Properties predicted by machine learning for possibly hypothetical materials:

With ML-HSE06 with spin–orbit coupling, we obtain for GaAs/Al0.25Ga0.75As0.375P0.625, (001) orientation, at the in-plane lattice constant of InP an estimated Eg(Al0.25Ga0.75As0.375P0.625) of 1.10 eV.

With ML-HSE06 with spin–orbit coupling, we obtain for In0.375Al0.625P0.9375Sb0.0625/Al0.3125Ga0.6875P on GaAs(001) an estimated Eg(Al0.3125Ga0.6875P) of 1.72 eV.

With ML-HSE06 with spin–orbit coupling, we obtain for GaAs0.3125Sb0.6875/In0.5625Ga0.4375As, (001) orientation, at the in-plane lattice constant of GaSb an estimated Eg(In0.5625Ga0.4375As) of 0.276 eV.

With ML-HSE06 with spin–orbit coupling, we obtain for In0.5Al0.0625Ga0.4375As/In0.625Al0.375As, (001) orientation, at the in-plane lattice constant of GaP an estimated Eg(In0.625Al0.375As) of 0.97 eV.

With ML-HSE06 with spin–orbit coupling, we obtain for In0.1875Ga0.8125As0.5625P0.4375/Al0.9375Ga0.0625As0.625P0.375 on GaAs(001) an estimated Eg(Al0.9375Ga0.0625As0.625P0.375) of 1.92 eV.

With ML-HSE06 with spin–orbit coupling, we obtain for In0.375Al0.625P/Zn0.9375Cd0.0625Se, (001) orientation, at the in-plane lattice constant of GaAs an estimated Eg(Zn0.9375Cd0.0625Se) of 2.23 eV.

Calculations on InAs0.5625P0.4375/Al0.875Ga0.125As0.1875Sb0.8125, (001) orientation, at the in-plane lattice constant of InAs with ML-HSE06 with spin–orbit coupling yield an estimated Eg(Al0.875Ga0.125As0.1875Sb0.8125) of 1.42 eV.

With ML-HSE06 with spin–orbit coupling, we obtain for In0.0625Al0.75Ga0.1875As/Al0.4375Ga0.5625As0.25P0.75, (110) orientation, at the in-plane lattice constant of GaAs an estimated Eg(Al0.4375Ga0.5625As0.25P0.75) of 1.92 eV.

Calculations on Al0.375Ga0.625As/In0.125Al0.5625Ga0.3125As0.5P0.5, (001) orientation, at the in-plane lattice constant of AlP with ML-HSE06 with spin–orbit coupling yield an estimated Eg(In0.125Al0.5625Ga0.3125As0.5P0.5) of 1.78 eV.

Calculations on AlAs0.8125Sb0.1875/InP, (001) orientation, at the in-plane lattice constant of GaSb with ML-HSE06 with spin–orbit coupling yield an estimated Eg(InP) of 0.91 eV.

Calculations on In0.3125Al0.1875Ga0.5N/InN, (10−10) orientation, at the in-plane lattice constant of AlN with ML-HSE06 with spin–orbit coupling yield an estimated Eg(InN) of 0.67 eV.

Calculations on In0.6875Al0.3125As0.375Sb0.625/Hg0.3125Zn0.6875S0.5Se0.125Te0.375, (001) orientation, at the in-plane lattice constant of GaSb with ML-HSE06 with spin–orbit coupling yield an estimated Eg(Hg0.3125Zn0.6875S0.5Se0.125Te0.375) of 0.88 eV.